Neural-network predictions:

PbSn0.25Ti0.75O3/LaScO3 on Ba0.5Ca0.5GeO3(001) by an ML model of a dielectric-dependent hybrid with spin–orbit coupling (remark: this method failed a lab check) -> barrier height for holes going from the first layer to the second layer 0.95 eV
Ba0.5Ca0.5HfO3/LaSc0.25In0.75O3 heterostructure on a (001) BaZrO3 substrate by an ML model of a dielectric-dependent hybrid with spin–orbit coupling (remark: this method failed a lab check) -> barrier height for holes going from the first layer to the second layer -0.49 eV
KNb0.5Sb0.5O3/KTa0.5Nb0.5O3 heterostructure on a (001) Sr0.5Pb0.5SnO3 substrate by an ML model of a dielectric-dependent hybrid with spin–orbit coupling (remark: this method failed a lab check) -> barrier height for holes going from the first layer to the second layer -0.29 eV
KNbO3/YInO3 heterostructure on a (001) LaGaO3 substrate by an ML model of a dielectric-dependent hybrid with spin–orbit coupling (remark: this method failed a lab check) -> barrier height for holes going from the first layer to the second layer -0.17 eV
Ca0.5Pb0.5Zr0.5Hf0.5O3/KTa0.5Nb0.5O3 heterostructure on a (001) Ba0.5Ca0.5Hf0.25Sn0.75O3 substrate by an ML model of a dielectric-dependent hybrid with spin–orbit coupling (remark: this method failed a lab check) -> barrier height for holes going from the first layer to the second layer 0.87 eV
BiGaO3/LaGaO3 heterostructure on a (001) SrTiO3 substrate by an ML model of a dielectric-dependent hybrid with spin–orbit coupling (remark: this method failed a lab check) -> barrier height for holes going from the first layer to the second layer 1.07 eV
β-Al1.5In0.5O3/β-Al0.75Ga1.25O3 on β-Al0.5Ga1.5O3(001) by an ML model of a dielectric-dependent hybrid with spin–orbit coupling (remark: this method failed a lab check) -> barrier height for holes going from the first layer to the second layer -0.13 eV
Ba0.5Sr0.5Hf0.25Sn0.75O3/KTa0.25Sb0.75O3 heterostructure on a (001) AgNbO3 substrate by an ML model of a dielectric-dependent hybrid with spin–orbit coupling (remark: this method failed a lab check) -> barrier height for holes going from the first layer to the second layer 0.12 eV
SrHf0.5Sn0.5O3/Y0.5Bi0.5ScO3 on LaScO3(001) by an ML model of a dielectric-dependent hybrid with spin–orbit coupling (remark: this method failed a lab check) -> barrier height for holes going from the first layer to the second layer -1.48 eV
SrZr0.5Ti0.5O3/Sr0.5Pb0.5Hf0.75Ge0.25O3 heterostructure on a (001) KNbO3 substrate by an ML model of a dielectric-dependent hybrid with spin–orbit coupling (remark: this method failed a lab check) -> barrier height for holes going from the first layer to the second layer -0.98 eV
PbZr0.25Ti0.75O3/Ba0.5Sr0.5HfO3 heterostructure on a (001) NdGaO3 substrate by an ML model of a dielectric-dependent hybrid with spin–orbit coupling (remark: this method failed a lab check) -> barrier height for holes going from the first layer to the second layer 1.42 eV
KNb0.25Sb0.75O3/CaSnO3 heterostructure on a (001) Ba0.5Sr0.5TiO3 substrate by an ML model of a dielectric-dependent hybrid with spin–orbit coupling (remark: this method failed a lab check) -> barrier height for holes going from the first layer to the second layer 0.21 eV